Surrogate-model predictions (not calculations)

Q: What does ML-HSE06 give for tetragonal BaMg2In2N4 in P4/m, #83?
A: The estimated band gap Eg is 1.97 eV.

Task: estimate the ML-HSE06 result for FrGaF4 in P4/mbm.
Answer: estimated band gap Eg 7.44 eV